Machine-learning estimates, not calculations

[ML-predicted HSE06] wurtzite AlN, interstitial K atom and Ge at a site normally held by Al on neighbouring sites (remark: shallow levels aren't counted): depth of the 0/-1 level below the CBM = 0.17 eV
[ML-HSE06] zinc-blende GaAs, substitutional Mg on the Ga site immediately neighbouring one W atom in place of a host Ga atom: binding energy of the complex formed via Mg_Ga(-1) + W_Ga(+3) → Mg_Ga–W_Ga(+2) = 0.74 eV
[surrogate HSE06] HfZrO4 in Pc, W on Hf's site next to interstitial Cu, an ordered alloy (remark: shallow levels aren't counted): transition level for -2/-3 relative to the VBM = 5.02 eV
[ML-estimated HSE06] C in Fd-3m, Cl occupying one C site as a nearest neighbour of Co at an interstitial site: association energy for Cl_C(-1) + Co_i(0) → Cl_C–Co_i(-1) = 3.97 eV
[ML-estimated HSE06] cubic In2O3, Ca-on-In substitution paired with substitutional S on the O site at nearest-neighbour distance (remark: shallow levels aren't counted): transition level above valence band (+3/+1) = 1.34 eV
[surrogate HSE06] rutile TiO2, nearest-neighbour configuration of the Hf_Ti substitutional defect and the C-on-Ti substitution (remark: shallow levels aren't counted): energy of the +1/0 transition below the conduction band bottom = 2.9 eV
[surrogate r2SCAN] zinc-blende ZnS, Mo in interstitial configuration in the +1 charge state: energy barrier for diffusion (excluding formation) = 0.87 eV
[estimated r2SCAN] SiGe, ordered as zinc blende (the real alloy is random), diffusing Mn interstitials, q = +3: migration energy = 0.85 eV
[ML-HSE06] hafnon, HfSiO4, B on Si's site next to P on O's site (remark: shallow levels aren't counted): -1/-2 level, VBM-referenced = 3.98 eV
[surrogate HSE06] baddeleyite (ZrO2), 1NN complex of Sn substituting for Zr with a single Ga atom replacing Zr (remark: shallow levels aren't counted): position of the 0/-1 level above the VBM = 0.8 eV
[surrogate HSE06] zinc-blende GaP, Te substituting P and migrating via a P vacancy, q = +2: rate-limiting migration barrier = 2.93 eV
[ML-HSE06] β-Ga2O3, extra Mn atom between lattice sites and In on the Ga sublattice side by side: energy lowering upon pairing, In_Ga(0) + Mn_i(+1) → In_Ga–Mn_i(+1) = 0.02 eV
[ML-HSE06] 4H-SiC in P63mc, substitutional Sb on the Si sublattice beside Be at a Si site: energy gain upon Be_Si(-2) + Sb_Si(+1) → Be_Si–Sb_Si(-1) = 1.03 eV
[ML-HSE06] bulk hexagonal BN, complex of a Ge_B substitution and a P_B substitution: defect-pair binding energy for Ge_B(+1) + P_B(+2) → Ge_B–P_B(+3) = -1.89 eV
[ML-HSE06] rutile SnO2 in P42/mnm, Cd occupying one Sn site with one Sc atom in place of a host Sn atom as its nearest neighbour: fixed-charge binding energy (q = -3) = -0.74 eV
[surrogate HSE06] zinc-blende ZnTe, phosphorus atom occupying a zinc site next to an yttrium atom occupying a zinc site: complex binding energy for total charge 0 = 0.67 eV
[ML-estimated HSE06] silicon, single Sn atom replacing Si adjacent to the Pd-on-Si substitution: binding energy for Pd_Si(+1) + Sn_Si(0) → Pd_Si–Sn_Si(+1) = 0.24 eV
[surrogate HSE06] germanium, S on Ge's site next to interstitial O (remark: shallow levels aren't counted): ε(+1/0) − E_V = 0.3 eV
[surrogate r2SCAN] Al2O3 in C2/m, mobile interstitial Nb carrying total charge +5, θ-phase: migration enthalpy = 2.15 eV
[ML-HSE06] ferroelectric orthorhombic HfO2, interstitial Hf atom immediately neighbouring Al at a site normally held by Hf: binding energy (positive if they attract) (Al_Hf(-1) + Hf_i(+2) → Al_Hf–Hf_i(+1)) = 1.44 eV
[estimated HSE06] low quartz (SiO2), interstitial Na next to interstitial O (remark: shallow levels aren't counted): transition level above valence band (0/-1) = 3.26 eV
[ML-predicted HSE06] crystalline InGaZnO4, with Ga and Zn ordered in rows, complex of Al substituting for Zn and Mg at an In site: complex binding energy with E_F at the valence band's top = -0.07 eV
[surrogate HSE06] Cu2O in Pn-3m, Ta in place of one Cu atom beside B in place of one Cu atom: fixed-charge binding energy for B_Cu(0) + Ta_Cu(+2) → B_Cu–Ta_Cu(+2) = 0.36 eV
[ML-estimated HSE06] cubic BAs, Si_As-Sn_B complex: neutral binding energy = 2.52 eV
[surrogate HSE06] wurtzite GaN in P63mc, P_N-Ti_Ga complex: binding energy of the complex formed via P_N(0) + Ti_Ga(0) → P_N–Ti_Ga(0) = 0.19 eV
[surrogate HSE06] zinc-blende GaSb in F-43m, Ca_Ga substitutional defect as a nearest neighbour of Be at an interstitial site (remark: shallow levels aren't counted): position of the +1/-1 level above the VBM = 0.68 eV
[ML-HSE06] quartz-type GeO2, Ga-on-Ge substitution and Nb occupying one Ge site side by side: binding energy with pair and constituents neutral = 4.25 eV
[ML-estimated r2SCAN] Pt in Fm-3m, vacancy-mediated Ag diffusion, fcc, on Pt's site, paired with a vacancy of Pt: migration barrier = 1.4 eV
[ML-estimated HSE06] 2H-WSe2, F substituting for Se next to the K_i defect (remark: shallow levels aren't counted): transition level for +1/0 relative to the VBM = 0.84 eV
[estimated DFT (r2SCAN)] fcc Cu in Fm-3m, cubic, vacancy-mediated vanadium diffusion on the copper sublattice: migration barrier = 0.77 eV
[ML-predicted HSE06] Y2O3 in Ia-3, Cd migration by the vacancy mechanism, bixbyite, on Y's site, paired with a vacancy of Y, charge -4: hopping barrier for long-range diffusion = 2.4 eV
[ML-estimated HSE06] ZB InP, Y at an In site next to a H atom at an interstitial site: binding energy (positive if they attract) (Fermi level at the valence band's top) = 0.22 eV